At the ML-r2SCAN with HSE06 band edges level, the Rb vacancy (V_{Rb}) in RbNaLi₂Ag₂Se₃ (R3m, rhombohedral) (remark: further charges may be stable) shows a transition level above valence band (0/-1) of 0.1 eV.

At the ML-hybrid DFT (HSE06) level, V on La's site in LaOF (P4/nmm) (remark: further charges may be stable) shows a transition level above valence band (0/-1) of 4.1 eV.

At the ML-hybrid DFT (HSE06) level, a Cr dopant on a Ti site (Cr_{Ti}) in Ti₃O₃N₂ (Cmcm, orthorhombic) (remark: further charges may be stable) shows a transition level above valence band (0/-1) of 1.1 eV.

At the ML-hybrid DFT (HSE06) level, In on Si's site in SrGa2Si2O8 (C2/c) (remark: further charges may be stable) shows a transition level above valence band (0/-1) of 1.5 eV.

At the ML-r2SCAN with HSE06 band edges level, the O vacancy (V_{O}) in barium selenate (BaSeO₄) (C2/c, monoclinic) (remark: further charges may be stable) shows a transition level above valence band (0/-1) of 4.3 eV.

At the ML-r2SCAN with HSE06 band edges level, the Na vacancy (V_{Na}) in NaInGeSe₃ (P2₁/m, monoclinic) (remark: further charges may be stable) shows a transition level above valence band (0/-1) of 0.1 eV.

At the ML-r2SCAN with HSE06 band edges level, interstitial O in Li2MnTiO4 (P4122) (remark: further charges may be stable) shows a transition level above valence band (0/-1) of 1.7 eV.

According to ML-r2SCAN with HSE06 band edges, a B dopant on an As site (B_{As}) in AgGa₃As₂Se₂ (P4̄m2, tetragonal) (remark: further charges may be stable) has a transition level above valence band (0/-1) of 0.1 eV.

According to ML-r2SCAN+rVV10 with HSE06 band edges, the Te vacancy (V_{Te}) in tin(II) telluride (SnTe) (Pnma, orthorhombic) (remark: further charges may be stable) has a transition level above valence band (0/-1) of 0.3 eV.

According to ML-r2SCAN with HSE06 band edges, O vacancy in CsSm(TiO3)2 (C2/c) (remark: further charges may be stable; 4f levels left out) has a transition level above valence band (0/-1) of 5.0 eV.

At the ML-r2SCAN+rVV10 with HSE06 band edges level, a C dopant on a Sb site (C_{Sb}) in ZnSnSbAs (Cc, monoclinic) (remark: further charges may be stable) shows a transition level above valence band (0/-1) of 0.0 eV.

According to ML-DD-RSH-CAM, a N dopant on an O site (N_{O}) in KCa₄(BO₃)₃ (Ama2, orthorhombic) (remark: further charges may be stable) has a transition level above valence band (0/-1) of 4.1 eV.